Estimates, from a fitted model

Columns: ML-estimated elastic constant C11 [GPa]; ML-estimated fusion temperature [kelvins]
Ni2.74Pt0.3Al0.88Ta0.08 = 250 1561
rhombohedral CO4Zn2 [R-3] = 127 1268
BaHCBr2 = 36.3 739
ZnCo = 187 1321
zinc dihydride = 38.5 417
Er3Mg10Ni29P4 = 208 1507
KLiS4Se = 32.6 569
Ag4Se5Te = 75 761
Mo5Ge0.4Si0.6B2 = 467 2433
B2CNi2Sm = 289 1940
GaNO4 = 54 697
Y0.2Zr0.8Co0.82 = 162 1380
B1.43Pt2.57 = 315 1465
GePt3 = 284 1450
BaSnClF3 = 77 841
Hf0.95Y0.05O1.909 [Fm-3m] = 458 2772
Cl3HgRb = 45.0 625
Cr2.925Sr0.081Mg0.0345Mn0.0345In1.9Si3O12 = 308 1862
S3Sb6.2Te0.8 = 75 835
PdTaTi = 237 1823
AgAsCl6 = 23.5 378
Ti1.1Ni0.9 = 225 1444
Pt0.85Pd0.15 = 328 1886
Re0.1Pt0.9 = 370 1844
Ho1.7Tm0.3Ti2O7 = 341 2113
BaLa2S2Te4Tl4 = 56 1199
CaF3Tl = 94 1107
Ca0.78Rh0.22F2.34 = 118 1270
BrLiO3 = 67 567
Bi2CoEu3S9 = 85 1340
C0.63Ga0.37 = 205 1298
PtBr4 = 30.9 510